# Learned estimates of DFT results for possibly hypothetical materials (not simulated directly)

[ML-HSE] GeZrO4 (space group P21), (10-1) surface, from the bulk band edges: ionization potential = 8.29 eV
[ML-r²SCAN] diantimony trioxide(31-5) surface (space group C2/c), from the bulk band edges: ionization potential = 5.50 eV
[ML-HSE] Ba₄CaMo₃O₁₂(105) surface (space group Immm), from the bulk band edges: ionization potential = 3.88 eV
[ML-r²SCAN] SrHf(BO₃)₂(0001) surface (space group R-3), from the bulk band edges: ionization potential = 4.75 eV
[ML-r²SCAN+rVV10] AgNb₂F₁₂(100) surface (space group P-1), from the bulk band edges: ionization potential = 9.59 eV
[ML-r²SCAN] Sr₃Sc₃PN₂O₃(101) surface (space group Pma2), from the bulk band edges: ionization potential = 2.71 eV
[ML-r²SCAN+U] SrCoO₂(100) surface (space group Pca2₁), from the bulk band edges: ionization potential = 4.03 eV
[ML-HSE] Cs3La12Lu4Tl9O36 (space group P-1), (112) surface, from the bulk band edges: ionization potential = 4.92 eV
[ML-r²SCAN+rVV10] Ga₂SnS(101) surface (space group I-42d), from the bulk band edges: ionization potential = 4.77 eV
[ML-r²SCAN] Ba₈Bi₃SbSe₂(22-1) surface (space group C2), from the bulk band edges: ionization potential = 3.23 eV
[ML-HSE] Ba₅Al₆CrCoO₁₇(10-11) surface (space group P-31m), from the bulk band edges: ionization potential = 5.55 eV
[ML-r²SCAN] Pt₃₁SnS₃₂(105) surface (space group Imm2), from the bulk band edges: ionization potential = 5.61 eV
[ML-r²SCAN] SiTeO₄(10-1) surface (space group P2₁/m), from the bulk band edges: ionization potential = 7.09 eV
[ML-HSE] AgFeSe2 (space group P-42m), (110) surface, from the bulk band edges: ionization potential = 6.29 eV
[ML-r²SCAN] Ti₃GeO₈(110) surface (space group C222), from the bulk band edges: ionization potential = 7.56 eV
[ML-r²SCAN+U] Na3Mg2B5O11 (space group P-1), (01-2) surface, from the bulk band edges: ionization potential = 6.31 eV